- Re(0001)/LaGaO3(010) (orthorhombic perovskite structure) interface: ML-r2SCAN+rVV10 with HSE06 band edges electron barrier 2.51 eV
- Pd(111) on Ca-ended CaZrO3(010) (orthorhombic perovskite structure): ML-r2SCAN+rVV10 with HSE06 band edges electron barrier 2.70 eV
- Ag(001)/GaN(11−20) (wurtzite structure) interface: ML-r2SCAN+rVV10 with HSE06 band edges electron barrier 1.23 eV
- Ir(001)/NaCl(001) (rock salt structure) interface: ML-r2SCAN+rVV10 with HSE06 band edges electron barrier 3.17 eV